Estimated by a model fitted to DFT

When a Na_i-Cu_i pair in monoclinic ZrO2 is calculated with ML-predicted HSE (remark: shallow levels aren't counted), the charge-state transition level (+2/+3) under the CBM is 3.08 eV.

When a C_i-Mg_Si pair in α-quartz SiO2 is calculated with surrogate HSE (remark: shallow levels aren't counted), the charge-state transition level (+1/+2) under the CBM is 6.79 eV.

We ran ML-HSE on a Fe_i-Lu_Zr pair in ZrHfO4 [Pc, monoclinic] (an ordered alloy) (remark: shallow levels aren't counted) and found that its charge-state transition level (+2/+3) under the CBM is 4.45 eV.

We ran estimated HSE on F on O's site next to Mo on Hf's site in HfO2 [Pca21] (remark: shallow levels aren't counted) and found that its charge-state transition level (-5/-4) under the CBM is 0.42 eV.

When a Mg_In-La_In pair in bixbyite In2O3 [Ia-3, cubic] is calculated with ML-estimated HSE (remark: shallow levels aren't counted), the charge-state transition level (-1/0) under the CBM is 1.59 eV.